Within ML-HSE06, N on S's site in MgCd3S4 (P-43m) (remark: further charges may be stable) is found to have a (0/1−) acceptor level above the valence band of 0.8 eV.

a-(Nb2O5)0.58(Ta2O5)0.42 was studied in ML-r2SCAN+rVV10 (remark: a learned potential made the glass), where its formation energy relative to the pure elements equals -2.9 eV per atom.

Within ML-r2SCAN, NbTaN (P3m1) is found to have a bulk modulus of 275 GPa.

Within ML-G0W0 with spin-orbit coupling, Ag2BeSnTe4 (I-4) is found to have an estimated bandgap energy of 1.0 eV.

Within ML-r2SCAN+rVV10 with HSE06 band edges, a TiSi2(010) [Cmcm] contact to CaSe(100) (remark: this method failed a lab check) is found to have an electron Schottky barrier of 0.6 eV.

Within ML-r2SCAN+rVV10, a bilayer of LaI2 (remark: this method failed a lab check) is found to have a work of separation of 0.21 J/m2.

Within ML-r2SCAN+rVV10, the MgS(100)/Ta2O5(100) interface (remark: this method failed a lab check) is found to have a work of separation of 0.9 J/m2.

Within ML-r2SCAN+rVV10, Bi2Mg2Pu (P-3m1) is found to have an estimated bandgap energy of 0.0 eV.

Within ML-r2SCAN, a neutral N monovacancy (V_N) in Zr6ScZnLi13N14 (P3) (nitrogen-rich environment) is found to have a formation enthalpy of 4.1 eV.

Within ML-r2SCAN+rVV10, Y5Se6 (C2/m) is found to have a rigidity modulus of 43 GPa.

Within ML-r2SCAN+rVV10 with HSE06 band edges, monolayer MoTe2 on Mo(100) (remark: this method failed a lab check) is found to have an electron Schottky barrier of 0.7 eV.

HgSnNi9MgO13 (Cc) was studied in ML-r2SCAN+U and PBEsol+U, where its optical dielectric constant equals 6.1.

Ag2Au4Ca3 (C2/m) was studied in ML-r2SCAN, where its rigidity modulus equals 20 GPa.

Within ML-HSE06 + spin-orbit coupling, the Ga0.875Al0.125Sb/Al0.75In0.25Sb heterojunction grown on In0.375Al0.625As(001) (remark: this method failed a lab check) is found to have a valence band offset E_v(Al0.125Ga0.875Sb) − E_v(In0.25Al0.75Sb) of 0.2 eV.

The (201) facet of TaGaBa4O8 (Cmmm) was studied in ML-r2SCAN, where its ionization energy equals 3.8 eV.

Within ML-r2SCAN, amorphous Si53Ti37Pd10 oxide (remark: a learned potential made the glass) is found to have an estimated bandgap with tail states of 3.0 eV.